Machine-learning estimates, not calculations

surrogate DFT-HSE06 gives an I–Mg defect pair (I_{O}–Mg_{Al}) in α-Al₂O₃ (remark: shallow levels aren't counted) a (+/0) donor level above the valence band of 1.4 eV.
estimated DFT-HSE06 gives a F–Cu defect pair (F_{Si}–Cuᵢ) in 4H-SiC (remark: shallow levels aren't counted) a (-/2-) double acceptor level above the valence band of 2.55 eV.
estimated DFT-HSE06 predicts that a Be–Mn defect pair (Be_{Ge}–Mnᵢ) in rutile GeO₂ (remark: shallow levels aren't counted) has a (+/0) donor level above the valence band of 2.12 eV.
ML-predicted DFT-HSE06 predicts that N on O's site next to interstitial Cu in rutile SnO2 in P42/mnm (remark: shallow levels aren't counted) has a (2+/+) double donor level above the valence band of 1.29 eV.